Neural-network predictions for possibly hypothetical materials (not first-principles results):

With ML-r2SCAN+rVV10, we obtain for Pd(111)/MoB(112) (α-MoB type) (remark: this method failed a lab check) a work of separation of 4.22 J/m2.
With ML-HSE06 + SOC, we obtain for the junction between GaAs and InAlAs (12.5% In) on GaAs0.1875P0.8125(110) (remark: this method failed a lab check) a conduction band lineup (In0.125Al0.875As measured from GaAs) of -0.40 eV.
Calculations on a (010)-oriented monoclinic NaYI4 surface in P2/c with ML-r²SCAN yield a specific surface energy of 0.08 J/m2.
With ML-r2SCAN with HSE06 band edges, we obtain for the Al(Si) defect in monoclinic ordered MgSiAs1.5P0.5 in C2 (remark: further charges may be stable) a (0/-) CTL above the VBM of 0.07 eV.
Calculations on orthorhombic Sr2LiAl6BiSe10 in C222 with ML-DD-RSH-CAM with spin-orbit coupling yield a predicted electronic band gap of 2.78 eV.
With ML-HSE06, we obtain for monoclinic Sr4Zr3GeO12 in P21 an E_form of -3.14 eV atom⁻¹.
With ML-RPBE, we obtain for the (11-1) surface of YScC2S in C2/c an energy of hydrogen adsorption with the revised Perdew–Burke–Ernzerhof (RPBE) functional of 0.04 eV.
With ML-r²SCAN, we obtain for the (112) surface of ZrIrGa6 in P4/mmm a specific surface energy of 0.92 J/m2.